Zr3CN2 (P-4m2) by ML-r2SCAN meta-GGA → ΔEf -1.67 eV/atom
crystalline HfMo on amorphous ZrO2 by ML-r2SCAN meta-GGA (remark: a learned potential made the glass; this method failed a lab check) → effective gate work function φm,eff 3.60 eV
ScNiSi on β-Ga2O3(001) by ML-r2SCAN with HSE06 band edges (remark: this method failed a lab check) → electron Schottky barrier -0.04 eV
WSi2 (110)/ML ZrS2 junction by ML-r2SCAN+rVV10 → rigid work of separation 1.03 J/m²